Crystal & Theory & Remark & Conduction band lineup (B$_{0.9}$Zn$_{0.1}$O$_{1.45}$ measured from GaP) [eV] \\
\hline
amorphous B$_{0.9}$Zn$_{0.1}$O$_{1.45}$ on top of GaP & ML-r2SCAN with hybrid band edges & a learned potential made the glass; this method failed a lab check & 3.24 \\